Estimates, from a fitted model

The ML-estimated work function characteristic of TiH6CI3N is 4.5 eV.